Estimates, from a fitted model

Columns: ML-estimated Debye temperature [K]; ML-estimated bulk modulus [GPa]; ML-estimated thermal conductivity [W/(m K)]; ML-estimated melting point [K]
CCoN = 603 160 22.7 1166
Ti2GeHg3 = 229 110 6.5 1170
Ba0.42Pt4Sb9.62Si2.38 = 214 90 2.87 1149
LaCu0.32Ag0.08Te2 = 209 51 0.83 1506
Hg6Cd16Au7 = 148 73 54 660
Rb2CoO2 = 205 34 1.49 1099
Zr2S3 = 362 80 14.1 1873
AuGdI = 146 41 2.70 1483
Cr2Pr = 222 75 5.6 1330
P-3m1 SrTm2Sn2 = 221 49 2.25 1749
Ni6V6C = 482 230 4.91 1607
Ni4CrIn (P6_3mc, #186) = 344 170 9.9 1346
GeLi2Y3 = 298 47 1.69 1313
Cs6Ca5Si2Pt3N12 = 242 52 2.07 1303
Pt2Tl2TbSr2 = 168 65 13.4 1370
Sr2P6Ir7 = 282 160 10.3 1809
AsW = 368 200 10.8 1865
TiCdNi2Sb2 = 299 100 3.02 1230
Mg2Bi2YSe2O4 = 283 75 1.49 1463
Ge4Ir2S = 297 150 4.22 1411
Ag7Ge = 210 100 58 990
Ta3Ge = 257 200 11.6 2453
Ir2NbSi2 = 297 240 15.6 2079
osmium trioxide (Pm-3m, #221) = 377 210 96 1617